Estimates, from a fitted model

# ML-estimated bulk modulus [GPa]
Ni3.04Fe0.528Ru0.352Ti0.08 is 199
Sb4Se9 is 26.6
CuPbF6 is 22.4
Fe1.87Mg0.13SiO4 is 144
AlCMo is 196
Sm2MnTe5Br2O13 is 46.7
LiSnS (F-43m) is 33.3
Sc6Te2Pt is 79
Ge2V5 (P6_3cm) is 169
Cr6C5 is 281
Zr3AlC is 126
SrY2F8 is 89
LiBiGe3O8 (P-1) is 71
In2Pt2O7 is 235
Ca2O is 41.1
Rb2BeCl4 is 16.2